Machine-learning estimates, not calculations

{"compound": "zinc-blende ZnTe", "system": "Mn_int in charge state 0", "method": "ML-estimated HSE06", "activation energy for migration [eV]": 0.43}
{"compound": "Ge", "space_group": "Fd-3m", "system": "Y_int(+3), diamond-cubic", "method": "estimated r2SCAN", "kinetic barrier to long-range diffusion [eV]": 1.32}
{"compound": "TiC", "space_group": "Fm-3m", "system": "Ti-site W with an adjacent Ti vacancy, rock-salt", "method": "surrogate r2SCAN", "migration barrier [eV]": 5.68}
{"compound": "Si", "system": "Nb_Si with a neighbouring V_Si in the -1 charge state, diamond-cubic", "method": "ML-estimated r2SCAN", "migration energy [eV]": 2.08}